Neural-network predictions for possibly hypothetical materials.

We ran ML-RPBE on the orthorhombic MgCoAs(210) surface (Pnma, no. 62) and found that its adsorption energy of H by RPBE is -0.45 eV.